AgMg2InTe4 [I-42m], Pd on Mg's site / ML-r²SCAN+rVV10 with HSE06 band edges (remark: further charges may be stable) / trap level E_t − E_v (−/0) 1.09 eV